Output of a DFT surrogate for real and hypothetical materials (not first-principles results)

Q: What does ML-r2SCAN give for Ca₃LaTi₂₄ (space group Cmmm)?
A: The modulus of rigidity is 33 GPa.

Q: What does ML-r2SCAN with HSE06 band edges give for interstitial H in SrCuSF (space group P4/nmm) (remark: further charges may be stable)?
A: The E(0/1-) - E_VBM is 1.6 eV.

Q: What does ML-r2SCAN give for Cu₂O₂SSeY₂ (space group P4mm)?
A: The hole effective mass m_p* is 1.0 m₀.

Q: What does an ML model of a dielectric-dependent hybrid with spin–orbit coupling give for the NaNbO₃–AgSbO₃ heterointerface, (001) orientation, at the in-plane lattice constant of CaZr₀.₅Ge₀.₅O₃ (remark: this method failed a lab check)?
A: The CBO (AgSbO₃ relative to NaNbO₃) is -1.6 eV.

Q: What does ML-HSE06 give for Li replacing Zn in zinc metasilicate (space group C2/c) (remark: further charges may be stable)?
A: The E(0/1-) - E_VBM is 0.8 eV.

Task: estimate the ML-r2SCAN+rVV10 with HSE06 band edges result for cubic Nb₃Sn(100) on top of orthorhombic TiS₂(011), fit 2 (remark: this method failed a lab check).
Answer: barrier height Φ_Bn 0.3 eV

Q: What does ML-r2SCAN+rVV10 with HSE06 band edges give for the ML MoTe₂/Al(100) interface (remark: this method failed a lab check)?
A: The barrier height Φ_Bn is 0.6 eV.

Task: estimate the ML-r2SCAN result for YScPd2Ga2 (space group P-3m1).
Answer: free-carrier plasma frequency 4.8 eV

Task: estimate the ML-r2SCAN+rVV10 result for monolayer BiOI on Cu3Au(111).
Answer: ideal work of separation (unrelaxed) 0.5 J/m2

Q: What does an ML model of the study of adsorption in HSE06+D4 (starting from r2SCAN's structures) give for the lanthanum monotelluride(100) surface (space group Fm3̄m)?
A: The HSE06-D4 E_ad of H is 0.1 eV.

Task: estimate the ML-r2SCAN result for the (113) surface of La8Ir24InGa15 (space group P1).
Answer: E_surf 1.6 J/m2

Q: What does ML-r2SCAN with HSE06 band edges give for Br replacing Se in B₂Cu₂S₃Se (space group C2) (remark: further charges may be stable)?
A: The E(1+/0) - E_VBM is 1.7 eV.

Task: estimate the ML model of the study of adsorption in HSE06 (starting from r2SCAN's structures) result for the Hf₂PTe₂(0001) surface (space group R3̄m).
Answer: HSE06-calculated hydrogen adsorption energy ΔE_H 1.2 eV

Task: estimate the ML-r2SCAN+rVV10 with HSE06 band edges result for the rosiaite-type PbSb₂O₆(101̄1)/monoclinic InTaO₄(010) heterointerface.
Answer: VBO (PbSb₂O₆ relative to InTaO₄) 1.0 eV

Task: estimate the ML-HSE06 result for the CdO₅Sr₄(310) surface (space group I4/m) (from the bulk band edges).
Answer: ionization energy 4.6 eV

Task: estimate the ML-r2SCAN+rVV10 with HSE06 band edges result for rhombohedral Ti₈C₅(0001) on top of orthorhombic Rb₂ZnCl₄(001) (remark: this method failed a lab check).
Answer: barrier height Φ_Bn 0.5 eV

Q: What does ML-r2SCAN give for the (10-1) surface of PdSi3Pb4 (space group P21/m)?
A: The E_surf is 0.3 J/m2.

Task: estimate the ML-r2SCAN+rVV10 result for Ba₂SiTe₅ (space group Cm).
Answer: E_form -1.1 eV/atom

Q: What does ML-r2SCAN+rVV10 give for the (11-2) surface of ZnSi6P9H5 (space group Cc)?
A: The ionization energy is 5.4 eV.

Task: estimate the ML-HSE06 with spin–orbit coupling result for the MgTe–HgₓCd₁₋ₓTe (x = 0.6875) heterointerface, (001) orientation, at the in-plane lattice constant of CdTe (remark: this method failed a lab check).
Answer: VBO (MgTe relative to Hg₀.₆₈₇₅Cd₀.₃₁₂₅Te) -1.0 eV

Q: What does ML-r2SCAN with HSE06's shift give for a-Bi₁₈.₂Ta₁₅.₅O₆₆.₂ (remark: a learned potential made the glass; this method failed a lab check)?
A: The predicted E_g (Tauc) is 3.9 eV.

Q: What does ML-r2SCAN with HSE06's shift give for amorphous Al43Mo30B27 oxide (remark: a learned potential made the glass; this method failed a lab check)?
A: The predicted E_g (Tauc) is 4.2 eV.

Task: estimate the ML-r2SCAN result for C₁₁Hf₁₂In₁₃Nb₆ (space group Pmmm).
Answer: free-carrier plasma frequency 3.0 eV

Q: What does ML-r2SCAN+rVV10 give for monolayer InSe on As(0001)?
A: The ideal work of separation (unrelaxed) is 0.2 J/m2.

Task: estimate the ML-r2SCAN result for ErMgMn2In2Rh3 (space group R3m).
Answer: bulk modulus B 114 GPa

Q: What does ML-r2SCAN with HSE06's shift give for a-Hf₁₇.₉Ba₁₆Si₃.₅Al₁.₆O₆₁.₁ (remark: a learned potential made the glass; this method failed a lab check)?
A: The predicted E_g (Tauc) is 5.4 eV.

Task: estimate the ML-HSE06 with spin-orbit coupling where it matters, over all directions result for As₂O₇Ra₂ (space group Pnma).
Answer: conduction-band effective mass 0.5 m₀

Task: estimate the ML-r2SCAN result for a dilute Ru impurity in fcc zirconium.
Answer: enthalpy of dissolution of the solute from its elemental form 0.0 eV

Task: estimate the ML-r2SCAN result for the AlCe₂Ge₆(011) surface (space group C2/m).
Answer: work function Φ 4.1 eV

Task: estimate the ML-GW (G0W0@r2SCAN) result for Ca₆Sc₂Sn₃Te₁₂ (space group Pbam).
Answer: predicted energy gap 1.3 eV

Q: What does ML-r2SCAN give for TbHfZr4GePaO16 (space group P1)?
A: The isotropic average of the lattice thermal conductivity tensor at 300 K without isotopic disorder (phonon Boltzmann equation, r2SCAN meta-GGA) is 2.5 W m-1 K-1.

Q: What does ML-r2SCAN+rVV10 give for a-Sn₁₇In₁₁.₂Zn₁₀.₄O₆₁.₃ (remark: a learned potential made the glass)?
A: The ΔE_form is -1.7 eV/atom.